Output of a DFT surrogate for materials that may not exist.

## amorphous Hf94Pb6 oxide
ML-r2SCAN meta-GGA results
remark: a learned potential made the glass
static dielectric constant ε_0: 19.6